ML estimates for materials that may not exist (not simulated directly)

Compound, Theory, Remark, Result
R-3m BaNiF6(10-10) on P4mm BaTiO3(210), ML-r2SCAN+rVV10 with HSE06 band edges, -, band offset VBM(BaNiF6) − VBM(BaTiO3) -3.02 eV
cubic GeTe(100)/anti-Ruddlesden–Popper Ca4Bi2O(001) interface, ML-r2SCAN+rVV10 with HSE06 band edges, -, band offset VBM(GeTe) − VBM(Ca4Bi2O) -0.03 eV
c-BN(110)/half-Heusler NbFeSb(110) interface, ML-r2SCAN+rVV10 with HSE06 band edges, -, band offset VBM(BN) − VBM(NbFeSb) -2.09 eV
rhombohedral SmSI(0001)/hexagonal MoTe2(0001) interface, ML-r2SCAN+rVV10 with HSE06 band edges, 4f levels left out, band offset VBM(SmSI) − VBM(MoTe2) -1.55 eV
cubic Xe(110)/tetragonal Ba2ZrO4(001) interface, ML-r2SCAN+rVV10 with HSE06 band edges, -, band offset VBM(Xe) − VBM(Ba2ZrO4) -3.27 eV
orthorhombic PbZrO3(100)/rhombohedral RbErS2(0001) interface, ML-r2SCAN+rVV10 with HSE06 band edges, 4f levels left out, band offset VBM(PbZrO3) − VBM(RbErS2) -0.57 eV
P42/mmc PtS(101) on Pa-3 ZnSe2(100), ML-r2SCAN+rVV10 with HSE06 band edges, -, band offset VBM(PtS) − VBM(ZnSe2) -0.16 eV
P4/nmm LaOBr(001) on Imma Zn2SnO4(010) [spinel (110)], ML-r2SCAN+rVV10 with HSE06 band edges, -, band offset VBM(LaOBr) − VBM(Zn2SnO4) -1.54 eV
cubic ZrO2(110)/monoclinic As2Se3(010) interface, ML-r2SCAN+rVV10 with HSE06 band edges, -, band offset VBM(ZrO2) − VBM(As2Se3) -1.34 eV
R-3c NdAlO3(01-12) on R-3m Sr3P2O8(01-12), ML-r2SCAN+rVV10 with HSE06 band edges, 4f levels left out, band offset VBM(NdAlO3) − VBM(Sr3P2O8) 1.55 eV
I-42d MgGeAs2(001) on F-43m CdS(100), ML-r2SCAN+rVV10 with HSE06 band edges, -, band offset VBM(MgGeAs2) − VBM(CdS) 1.08 eV
trigonal MgBr2(0001)/cubic Cu3TaSe4(100) interface, ML-r2SCAN+rVV10 with HSE06 band edges, -, band offset VBM(MgBr2) − VBM(Cu3TaSe4) -3.13 eV
rhombohedral RbLuSe2(0001)/tetragonal HfO2(001) interface, ML-r2SCAN+rVV10 with HSE06 band edges, -, band offset VBM(RbLuSe2) − VBM(HfO2) 5.68 eV
orthorhombic InPO4(011)/tetragonal MnF2(100) interface, ML-r2SCAN+rVV10 with HSE06 band edges, -, band offset VBM(InPO4) − VBM(MnF2) -1.20 eV
tetragonal NbO2(101)/cubic GaN(110) interface, ML-r2SCAN+rVV10 with HSE06 band edges, -, band offset VBM(NbO2) − VBM(GaN) 1.34 eV
rhombohedral MgPSe3(0001)/cubic Rb2PbCl6(100) interface, ML-r2SCAN+rVV10 with HSE06 band edges, -, band offset VBM(MgPSe3) − VBM(Rb2PbCl6) 0.45 eV
TiO2(112) (I41/amd)/cubic Ag2O(110) interface, ML-r2SCAN+rVV10 with HSE06 band edges, -, band offset VBM(TiO2) − VBM(Ag2O) -2.23 eV
R-3m KDyS2(10-14) on F-43m BAs(110), ML-r2SCAN+rVV10 with HSE06 band edges, 4f levels left out, band offset VBM(KDyS2) − VBM(BAs) -1.13 eV
orthorhombic SrCaSi(001)/cubic CsBr(110) interface, ML-r2SCAN+rVV10 with HSE06 band edges, -, band offset VBM(SrCaSi) − VBM(CsBr) 4.39 eV
Pc Ag2ZnSiS4(010) on Aea2 Si2CN4(100), ML-r2SCAN+rVV10 with HSE06 band edges, -, band offset VBM(Ag2ZnSiS4) − VBM(Si2CN4) 0.96 eV
cubic ZnSe(111)A/tetragonal La2Pd2O5(111) interface, ML-r2SCAN+rVV10 with HSE06 band edges, -, band offset VBM(ZnSe) − VBM(La2Pd2O5) 0.79 eV
cubic SiC2N4(110)/monoclinic BiSe2(10-1) interface, ML-r2SCAN+rVV10 with HSE06 band edges, -, band offset VBM(SiC2N4) − VBM(BiSe2) -1.77 eV
cubic KCl(110)/SiC(110) (F-43m) interface, ML-r2SCAN+rVV10 with HSE06 band edges, -, band offset VBM(KCl) − VBM(SiC) -3.03 eV
rhombohedral SnSb2Te4(0001)/cubic AlAs(110) interface, ML-r2SCAN+rVV10 with HSE06 band edges, -, band offset VBM(SnSb2Te4) − VBM(AlAs) 0.54 eV
half-Heusler LiZnP(110)/β-ThCl4(101) interface, ML-r2SCAN+rVV10 with HSE06 band edges, -, band offset VBM(LiZnP) − VBM(ThCl4) 3.69 eV
cubic BaTe(100)/hexagonal CdSe(11-20) interface, ML-r2SCAN+rVV10 with HSE06 band edges, -, band offset VBM(BaTe) − VBM(CdSe) 0.36 eV
"cubic BaO(100)/tetragonal HfO2(001) interface, coincidence cell 2", ML-r2SCAN+rVV10 with HSE06 band edges, -, band offset VBM(BaO) − VBM(HfO2) 3.78 eV
cubic Gd3Ga5O12(110)/hexagonal WS2(0001) interface, ML-r2SCAN+rVV10 with HSE06 band edges, 4f levels left out, band offset VBM(Gd3Ga5O12) − VBM(WS2) -1.52 eV
orthorhombic CaTiO3(001)/orthorhombic BaTiO3(100) interface, ML-r2SCAN+rVV10 with HSE06 band edges, -, band offset VBM(CaTiO3) − VBM(BaTiO3) -0.38 eV
I-42m Zr3GeO8(001) on Amm2 BaTiO3(100), ML-r2SCAN+rVV10 with HSE06 band edges, -, band offset VBM(Zr3GeO8) − VBM(BaTiO3) -0.85 eV
orthorhombic Rb2S3(010)/perovskite YScO3(001) interface, ML-r2SCAN+rVV10 with HSE06 band edges, -, band offset VBM(Rb2S3) − VBM(YScO3) 0.96 eV
cubic AlP(110)/cubic MgS(100) interface, ML-r2SCAN+rVV10 with HSE06 band edges, -, band offset VBM(AlP) − VBM(MgS) 1.14 eV